{"formula": "Hg2MgF8", "sg": "#14", "xc": "ML-DFT-r2SCAN", "enthalpy of formation [eV atom⁻¹]": -1.86}
{"formula": "Rh3IrOs", "sg": "P4mm", "xc": "ML-DFT-r2SCAN", "enthalpy of formation [eV atom⁻¹]": 0.00}